- tetragonal Sr5Ir4As4Cl2F4 (space group I4mm): ML-r2SCAN+rVV10 states at Fermi level 0.196 per eV per atom
- tetragonal V12Ni2GeRu10Rh3 (space group P4/mmm): ML-DFT-r2SCAN states at Fermi level 0.81 per eV per atom
- orthorhombic SrAg10Al2 (space group Immm): ML-DFT-r2SCAN states at Fermi level 0.309 per eV per atom
- hexagonal Lu6MoSb2 (space group P-62m): ML-DFT-r2SCAN states at Fermi level 0.254 per eV per atom